Throughout this document, values are a machine-learned model's estimates of what the named functional would produce, not calculations or measurements. Some random noise has been added.

With the ML-HSE06 hybrid DFT functional, the trapping energy (energy released when the neutral cluster binds one more neutral interstitial) for diamond cubic silicon (Fd-3m) containing the Ti interstitial attached to a vacancy whose nearest neighbours include one C works out to about 3.8 eV.
Method: ML-HSE06 hybrid DFT; property: association energy (positive means attraction) for neutral pair from neutral constituents; structure: the Pt-Cr pair (Pt_Si–Crᵢ) in Si-I; value: about 1.9 eV.
The ML-HSE06 hybrid DFT data give the binding energy Eb (neutral defects, positive if bound) for the Sc-Au pair (Sc_Si–Au_Ge) in zinc blende SiGe (chemically ordered alloy) as about 1.2 eV.
Within ML-HSE06 hybrid DFT, the complex binding energy for neutral pair from neutral constituents (isolated defects minus complex) for an interstitial Cr atom paired with vanadium at a substitutional site in Ge comes to 2.5 eV.
ML-HSE06 hybrid DFT puts the association energy (positive = bound) for neutral defects for Be on Ge's site next to interstitial Au in diamond-cubic Ge (Fd-3m) at about 1.1 eV.
Here the binding energy (neutral defects, positive if bound) for the As(Si)-Ta(Si) complex in zincblende SiGe (alloy in an ordered configuration) is given by ML-HSE06 hybrid DFT as 0.3 eV.
For interstitial Pt next to substitutional O in diamond-cubic germanium (Fd-3m, #227), the binding energy (positive if they attract) (between neutral defects) expected from ML-HSE06 hybrid DFT is 1.7 eV.
Within the ML-HSE06 hybrid DFT approximation, the interstitial binding energy (relative to the existing neutral cluster and a distant neutral interstitial, positive if bound) for one Li atom in an interstitial position bound to a vacancy decorated with four Te on adjacent substitutional sites in diamond cubic Si (Fd-3m) takes the value 0.2 eV.
In the case of Hf at an interstitial site adjacent to a Pd dopant on a Si site in zinc-blende Si₀.₅Ge₀.₅ (F4̄3m, #216, modeled as an ordered alloy), the binding energy Eb (neutral pair from neutral constituents, positive means attraction) from ML-HSE06 hybrid DFT is about 2.3 eV.
For the binding energy (positive if they attract) (between neutral defects) of the boron-platinum pair (B_Ge–Pt_i) in diamond-cubic Ge, ML-HSE06 hybrid DFT yields 0.61 eV.
Note that the ML-HSE06 hybrid DFT pairing energy for neutral pair from neutral constituents (> 0 is attractive) for the oxygen-palladium pair (O_{Ge}–Pd_{Ge}) in zinc-blende SiGe (compositionally ordered alloy) is 0.98 eV.
We report the ML-HSE06 hybrid DFT interstitial detachment energy (cost of moving the added interstitial far from the cluster, all species neutral) for a vacancy decorated with four P on adjacent substitutional sites in Si with one C atom in an interstitial position attached as 0.9 eV.
Going by ML-HSE06 hybrid DFT, the binding energy of the complex (neutral pair from neutral constituents, positive = bound) for the complex formed by Hf at a substitutional site and Na at a substitutional site in Ge should be about 2.2 eV.
The ML-HSE06 hybrid DFT incremental interstitial binding energy for an extra Zr atom between lattice sites added to a single B2V defect in Ge (remark: all defects neutral) is about 4.7 eV.
Method: ML-HSE06 hybrid DFT; property: stepwise interstitial binding energy; structure: an interstitial Cl atom added to the Ga4V cluster in diamond cubic Si (Fd-3m) (remark: all defects neutral); value: 5.65 eV.
